Output of a DFT surrogate for materials that may not exist (not first-principles results)

According to ML-r²SCAN shifted to the HSE06 gap, Hf$_4$SrO$_9$ [C2/m] has a limiting efficiency of a 0.5-micrometre-thick solar cell based on the direct absorption spectrum of 0.0 %.
At the ML-HSE06 with spin–orbit coupling level, the junction between Zn$_{0.375}$Cd$_{0.625}$S$_{0.1875}$Se$_{0.8125}$ and Zn$_{0.625}$Cd$_{0.375}$S$_{0.0625}$Se$_{0.9375}$ (substrate: InP(001)) shows a predicted band gap E$_g$ of Zn$_{0.625}$Cd$_{0.375}$S$_{0.0625}$Se$_{0.9375}$ of 1.82 eV.